Within ML-r2SCAN+rVV10 with HSE06 band edges, antisite phosphorus on the iron sublattice in In3FeP4 (I-42m) (remark: further charges may be stable) is found to have a transition level ε(+1/0) measured from the VBM of 0.92 eV.